Rough figures, taken from calculations and perturbed at random

| Formula | Symmetry | System | Theory | Result |
|---|---|---|---|---|
| HfZrO4 | Pc | Pd migration by the interstitial mechanism, ordered ferroelectric, charge 0 | approximate r2SCAN | E$_{mig}$ along [1 0 0] 0.82 eV |
| θ-Al2O3 | C2/m | Mg on Al's site next to Mg on Al's site | approximate HSE06 | ε(0/−1) − E$_v$ 0.82 eV |
| Si | - | (Al$_{\mathrm{Si}}$–Ni$_{\mathrm{i}}$) defect complex | approximate HSE06 | pair binding energy (positive = bound) for Fermi level in the middle of the gap 0.19 eV |
| As1 Ga1 | - | (Be$_{\mathrm{Ga}}$–Sn$_{\mathrm{Ga}}$) defect complex | approximate HSE06 | pair binding energy (positive = bound) for neutral defects 2.01 eV |